Learned estimates of DFT results for real and hypothetical materials (not simulated directly):

Crystal & Symmetry & Case & Theory & Remark & Result \\
\hline
orthorhombic BaZn2O3 & Immm & - & ML-r2SCANh & - & ε(0) 21.9 \\
orthorhombic Ba7Ga4Sb9 & Pmmn & - & ML-r2SCAN+rVV10 & - & estimated bandgap energy 0.00 eV \\
Fe2O & P-3m1 & O migration by the interstitial mechanism, path: the easiest & ML-r2SCAN on a learned potential's paths & - & E_mig 1.02 eV \\
Sr3Th7Zr7Co14Au4 & Pmm2 & - & ML-r²SCAN & - & estimated bandgap energy 0.00 eV \\
GaP (110) [F-43m]/Cs2O (0001) [R-3m] interface & - & - & ML-r2SCAN+rVV10 with HSE06 band edges & - & valence band offset Ev(GaP) − Ev(Cs2O) -1.00 eV \\
germanium-arsenic-selenium glass (51 at.% Ge, 18 at.% As and 31 at.% Se) & - & - & ML-r2SCAN+rVV10 & a learned potential made the glass & formation energy per atom (E_form) -0.01 eV per atom \\
PtSi on CdS(000-1) & - & - & ML-r²SCAN & - & interfacial energy 0.86 J/m2 \\
hexagonal Ga6PtAl2(11-20) & P-62m & - & an ML model of the study of adsorption in HSE06 (starting from r2SCAN+rVV10's structures) & - & HSE06 adsorption energy of S -1.22 eV \\
crystalline Cd3Al on an a-HfO2 substrate, interfacial oxygen 2 nm⁻² & - & - & ML-r²SCAN & a learned potential made the glass & work of adhesion Wad for rigid separation 2.39 J/m2 \\
Ca5Mg15ZnGa5Pd18 & P4/mmm & - & ML-r²SCAN & - & plasma frequency 4.61 eV \\
amorphous Sb61Te39 & - & - & ML-r²SCAN & a learned potential made the glass & εs 41.8 \\
Tl in Mo at 800 K & - & - & ML-r²SCAN & - & Gibbs energy of GB segregation -1.33 eV \\